Machine-learning estimates, not calculations

monoclinic hafnia (P2_1/c, No. 14), Y_{Hf}-Mn_{Hf} associate / ML-predicted HSE06 (remark: shallow levels aren't counted) / transition level ε(1+/0) measured from the VBM 0.72 eV